Output of a DFT surrogate for real and hypothetical materials (not simulated directly)

## orthorhombic Sr2CdHfS5 (Cmc21)
ML-HSE06 hybrid DFT results
αe: 31.5 Å³ per formula unit

## orthorhombic Ag2BiInS4 (Pmn21)
ML-r2SCAN meta-GGA results
αe: 33.6 Å³ per formula unit

## tetragonal CdBeS2 (I-42d)
ML-HSE06 hybrid DFT results
αe: 10.6 Å³ per formula unit

## hexagonal La3Al3Fe3CoO15 (P63/mmc)
ML-r2SCAN meta-GGA results
αe: 40.3 Å³ per formula unit

## BaGe2O5 (Pnma)
ML-r2SCAN meta-GGA results
αe: 12.0 Å³ per formula unit

## monoclinic PdP2 (P21/c)
ML-r2SCAN meta-GGA results
αe: 9.6 Å³ per formula unit

## Ga-jadeite (NaGaSi2O6)
ML-r2SCAN meta-GGA results
αe: 9.9 Å³ per formula unit

## orthorhombic Sn(AsO4)F (Pnma)
ML-HSE06 hybrid DFT results
αe: 8.9 Å³ per formula unit

## ZrVO4 (C2/m)
ML-r2SCAN+U and HSE06 results
αe: 10.1 Å³ per formula unit

## monoclinic Ag2CoMnO4 (P2/m)
ML-HSE06 hybrid DFT results
αe: 14.6 Å³ per formula unit

## monoclinic La4Ga2O9 (P21/c)
ML-r2SCAN meta-GGA results
αe: 27.5 Å³ per formula unit

## LaYO3 (P63cm)
ML-HSE06 hybrid DFT results
αe: 9.1 Å³ per formula unit